Formula & Space group & Case & Functional & Remark & Result \\
\hline
Y(0001) bonded to pseudobrookite-structured Ta3N5(011) & - & - & ML-r²SCAN+rVV10 with HSE06 band edges & - & φ_Bn 0.12 eV \\
amorphous 53SiO2·29ZrO2·18HfO2 & - & - & ML-DFT (r2SCAN) & a learned potential made the glass & static dielectric constant ε_0 9.4 \\
TaMn7Co8As8 & Pm, #6 & - & ML-DFT (r2SCAN) & - & predicted bandgap energy 0.00 eV \\
(1 1 0)-oriented NGe surface & P213, #198 & from the bulk band edges & ML-DFT (r2SCAN) & - & ionization potential 5.40 eV \\
La4Rh9B2 & P-3m1, #164 & - & ML-r²SCAN+rVV10 & - & bulk modulus B 156 GPa \\
Mg(0001) bonded to Al2O3(01−12) (corundum type) & - & - & ML-r²SCAN+rVV10 & this method failed a lab check & ideal work of separation (W_sep) 0.94 J m⁻² \\
Os3Rh & Fm-3m & (331) surface & ML-DFT (r2SCAN) & - & work function Φ 4.94 eV \\
amorphous Hf0.6P0.4O2.2/GaN heterojunction & - & - & ML-r²SCAN with hybrid band edges & a learned potential made the glass; this method failed a lab check & conduction band discontinuity (barrier for electrons) 3.08 eV \\